Compound, Theory, Valence band offset of Ba3Nb2O8 with respect to FeP2 [eV]
orthorhombic FeP2(001) with a rhombohedral Ba3Nb2O8(0001) overlayer, ML-r2SCAN+rVV10 with HSE06 band edges, -3.16